Output of a DFT surrogate:

Q: What does ML-hybrid DFT (HSE06) give for monoclinic La₂MnNiO₆ (P2₁/c)?
A: The electronic permittivity is 5.7.

Q: What does ML-r²SCAN+rVV10 give for amorphous boron silicon yttrium oxide (Si/(B+Si+Y) = 0.29, Y/(B+Si+Y) = 0.22) (remark: a learned potential made the glass)?
A: The Young's modulus is 64 GPa.

Q: What does ML-DFT (r2SCAN) give for amorphous Si41Sr40Ti19 oxynitride with 32% N (remark: a learned potential made the glass)?
A: The predicted gap with tail states is 2.5 eV.

Q: What does ML-r²SCAN+rVV10 give for dilute Se at a substitutional site in hexagonal Sc (P6₃/mmc)?
A: The heat of solution from its element is -0.3 eV.

Task: estimate the ML-r²SCAN+rVV10 result for bilayer I2Te2S (remark: this method failed a lab check).
Answer: work of separation 0.26 J/m²

Task: estimate the ML-r²SCAN+rVV10 result for monoclinic AcS₇Sc₂₈Te₁₅ (P2/m).
Answer: energy of formation -1.4 eV per atom

Q: What does ML-r²SCAN+rVV10 give for a-SiBON (22.3 at.% Si, 17.5 at.% B, 39.2 at.% O and 21.1 at.% N) (remark: a learned potential made the glass)?
A: The density is 2.2 g/cm³.

Q: What does an ML model of a learned potential give for a-TeInYON (17.3 at.% Te, 14.5 at.% In, 8.5 at.% Y, 40.6 at.% O and 19.1 at.% N)?
A: The density is 5.1 g/cm³.

Task: estimate the ML-r²SCAN+U result for orthorhombic CrLiO₄Sn (Imma).
Answer: shear modulus 67 GPa

Task: estimate the ML-r²SCAN+rVV10 result for the rhombohedral Br₁₂Lu₇Ni(112̄0) surface (R3̄) (from the bulk band edges).
Answer: ionization potential 3.8 eV

Task: estimate the ML-DFT (r2SCAN) result for ErAu on GaN(10-10).
Answer: interface energy -0.3 J/m²

Task: estimate the ML-DFT (r2SCAN) result for Be7PbSn8As16 (I-4).
Answer: predicted band gap 0.0 eV

Task: estimate the ML-DFT (PBEsol) result for cubic Ag₅Au₃Cu₈ (Pm3̄m).
Answer: predicted band gap 0.0 eV

Q: What does ML-hybrid DFT (HSE06) give for monoclinic Ce₂S₆Tl₃Y (C2/m)?
A: The predicted band gap is 2.7 eV.

Task: estimate the ML-DFT (r2SCAN) result for monoclinic AgO₃P (P2₁/c).
Answer: static permittivity 7

Task: estimate the ML-r²SCAN with HSE06 band edges result for a H monovacancy in orthorhombic NaI·H₂O (Pmma) (remark: further charges may be stable).
Answer: transition level above valence band (0/-1) 1.5 eV